Output of a DFT surrogate for real and hypothetical materials (not simulated directly).

- Hf<sub>4</sub>InSnN<sub>2</sub> [P-6m2, hexagonal]: ML-r²SCAN estimated E<sub>g</sub> 0.00 eV
- LaYIBr<sub>2</sub>N [I-4m2, tetragonal]: ML-r2SCAN+rVV10 estimated E<sub>g</sub> 2.93 eV